Estimated by a model fitted to DFT

crystal; symmetry; system; functional; binding energy (energy cost of separating the pair) for (F_O-Nᵢ) (q = +3) formed from F_O (q = +1) + Nᵢ (q = +2) [eV]
HfZrO4; Pc; F on O's site next to interstitial N, an ordered alloy; ML-predicted HSE06 hybrid DFT; -0.16